A fitted model's guesses for known or invented materials

Pb(001)/CaF2(111) interface / ML-r2SCAN+rVV10 (remark: this method failed a lab check) / separation work 0.2 J/m^2
orthorhombic CuMnPt2O6 (Cmmm, orthorhombic) / ML-r2SCAN+U (remark: without LO-TO splitting) / ω_max(Γ) 699 1/cm
Be(0001) on MgTiO3(10−14) (ilmenite structure) / ML-r2SCAN+rVV10 (remark: this method failed a lab check) / separation work 1.0 J/m^2
Ti4Zr3NbN8 (R-3m) / ML-r²SCAN / formation energy -1.8 eV per atom
trigonal W18Se35S (P3m1, trigonal) / ML-r2SCANh / electronic part of the relative permittivity (εel) 11
crystalline Hf electrode on amorphous HfSiO4, with 2 O/nm² at the interface / ML-r²SCAN (remark: a learned potential made the glass) / unrelaxed W_sep 2.7 J/m^2
interface between FeSn and Si(100) / ML-r2SCAN with HSE06 band edges (remark: this method failed a lab check) / n-type SBH 0.5 eV
Ta92Si8 metallic glass (3.190 g/cc) / ML-r2SCAN+rVV10 (remark: a learned potential made the glass) / formation energy E_f 0.4 eV per atom
amorphous Al0.7Sc0.3O1.5–Ge7Sn interface / ML-r2SCAN with hybrid band edges (remark: a learned potential made the glass; this method failed a lab check) / CBO (barrier for electrons) 3.3 eV
tetragonal BaTiO3(100)/La4Ti3O12(10-14) heterostructure / ML-r2SCAN+rVV10 with HSE06 band edges / valence band offset ΔEv (positive if lower in La4Ti3O12) 0.0 eV
cubic hafnium vanadate (Pa-3, cubic), Nb(Hf) defect / ML-HSE06 (remark: further charges may be stable) / (+/0) level relative to the valence band maximum 3.3 eV
monoclinic BaZnCoF6 (C2/c, monoclinic) / ML-r2SCAN+U / predicted VBM–CBM gap 4.0 eV